Machine-learning estimates for known or invented materials:

Calculations on Lu3NiAl3Si2 [P-62m] with ML-r2SCAN yield a predicted energy gap of 0.00 eV.
Calculations on Mg4Mn6Zn2NiO16 [C2/m] with ML-r2SCAN+U yield a predicted energy gap of 0.84 eV.
Calculations on Gd12TaSb3O28 [C2/m] with ML-r2SCAN yield a predicted energy gap of 3.68 eV.
With ML-r2SCAN, we obtain for Ti6MnAl5 [Cmmm] a predicted energy gap of 0.00 eV.